ML estimates:

With ML-r2SCAN with HSE06 band edges, we obtain for La on O's site in SrTeO3 (space group P21/c) (remark: further charges may be stable) a (0/+1) thermodynamic transition level above the valence band edge of 2.99 eV.

Calculations on a missing rubidium atom (VRb) in LiRbTeO4 (space group I-4) with ML-r2SCAN with HSE06 band edges (remark: further charges may be stable) yield a (0/+1) thermodynamic transition level above the valence band edge of 0.86 eV.

With ML-r2SCAN with HSE06 band edges, we obtain for V on Mg's site in Mg2GaSbN4 (space group Pmn21) (remark: further charges may be stable) a (0/+1) thermodynamic transition level above the valence band edge of 2.58 eV.

With ML-r2SCAN with HSE06 band edges, we obtain for silicon at the gallium position (SiGa) in Ga5Lu3O12 (space group Ia-3d) (remark: further charges may be stable) a (0/+1) thermodynamic transition level above the valence band edge of 5.26 eV.

With ML-r2SCAN+rVV10 with HSE06 band edges, we obtain for tantalum at the arsenic position (TaAs) in In11AlK6As14 (space group P21) (remark: further charges may be stable) a (0/+1) thermodynamic transition level above the valence band edge of 0.33 eV.

Calculations on a sulfur interstitial (S_i) in Ga2ZnS4 (space group Fd-3m) with ML-HSE (remark: further charges may be stable) yield a (0/+1) thermodynamic transition level above the valence band edge of 0.87 eV.

Calculations on a missing titanium atom (VTi) in SnTi4O10 (space group P42/mnm) with ML-HSE (remark: further charges may be stable) yield a (0/+1) thermodynamic transition level above the valence band edge of 0.92 eV.

With ML-HSE, we obtain for a hydrogen interstitial (H_i) in C3H5NS2 (space group P-1) (remark: further charges may be stable) a (0/+1) thermodynamic transition level above the valence band edge of 1.60 eV.